Surrogate-model predictions

Formula  Theory  Remark  Work of separation (WoS) [J m⁻²]
orthorhombic Fe3C(110) grown on cubic GaSb(100)  estimated r²SCAN+rVV10  this method failed a lab check: work of separation  2.12
CsCl-type HoMg(110) grown on Cu3Au-type HfIr3(100)  estimated r²SCAN+rVV10  -  4.49
orthorhombic BaMgF4(010) grown on cubic VFeSb(110)  estimated r²SCAN+rVV10  -  0.67
P63/mmc Co(10-11) on P41212 TeO2(101)  estimated r²SCAN+rVV10  this method failed a lab check: work of separation  1.49
Pm-3m Ca3SnO(110) on Fm-3m LiI(110)  estimated r²SCAN+rVV10  -  0.61
face-centered cubic Au(100) grown on α-GaGeTe(0001)  estimated r²SCAN+rVV10  this method failed a lab check: work of separation  0.7
tetragonal MoSi2(001) grown on orthorhombic Ca3SiO(001)  estimated r²SCAN+rVV10  this method failed a lab check: work of separation  1.51
WC-type ZrTe(10-11) grown on tetragonal CoPt(101)  estimated r²SCAN+rVV10  -  3.12